| Crystal | Symmetry | System | Functional | E$_f$ [eV] |
|---|---|---|---|---|
| Ca4PdTl3 | P4/mmm | neutral Pd vacancy, Pd-rich | ML-r²SCAN | 1.2 |
| Ba$_6$La$_3$Cu$_5$Sn$_2$Pt$_3$ | Pmmm | neutral La vacancy, La-rich regime | ML-r²SCAN | 2.4 |
| Ce$_2$RuPt$_3$Si$_4$ | P-4m2 | neutral Pt vacancy, Pt-rich regime | ML-r²SCAN | 2.9 |
| La7O5F11 | C2 | neutral La vacancy, La-rich | ML-r²SCAN | 13.1 |
| copper cadmium germanium selenide | Pmn2$_1$ | neutral Cu vacancy, Cu-rich regime | ML-r²SCAN | 0.2 |
| Ga$_2$P$_4$O$_{13}$ | P2$_1$/c | neutral P vacancy, P-rich regime | ML-r2SCAN+U | 11.9 |
| TaTeO$_5$ | P1 | neutral Ta vacancy, Ta-rich regime | ML-r²SCAN | 14.5 |
| Mg$_2$Ti$_2$V$_6$SiSe$_{12}$O$_4$ | P-1 | neutral Se vacancy, Se-rich regime | ML-r²SCAN | 2.4 |
| Ho$_2$Au$_9$Al$_3$ | C2/c | neutral Ho vacancy, Ho-rich regime | ML-r²SCAN | 3.4 |
| scandium aluminate | I4/mcm | neutral Al vacancy, Al-rich regime | ML-r²SCAN | 11.0 |
| NpAlC$_2$ | P3m1 | neutral Al vacancy, Al-rich regime | ML-r²SCAN | 3.3 |
| CaZrGe4O11 | Pccn | neutral O vacancy, O-rich | ML-r²SCAN | 3.8 |